Estimates for ideal, clean interfaces

[ML-estimated r2SCAN+rVV10] B1 NaH(100) covered by orthorhombic ZrPtGe(001) (remark: this method failed a lab check: work of separation): work of separation = 1.32 J/m2
[ML-estimated r2SCAN+rVV10] orthorhombic Ca2Si(011) covered by WC-type ZrTe(10-11) (remark: this method failed a lab check: work of separation): work of separation = 1.43 J/m2